Surrogate-model predictions

compound  method  remark  work of separation [J/m²]
bismite-structured Bi<sub>2</sub>O<sub>3</sub>(−101) covered by Pd(001)  ML-estimated r2SCAN+rVV10  this method failed a lab check: a work of adhesion's change between two substrates  1.2
cubic LaRu<sub>2</sub>(110) on a cubic GaAs(100) substrate  ML-estimated r2SCAN+rVV10  this method failed a lab check: work of separation  2.5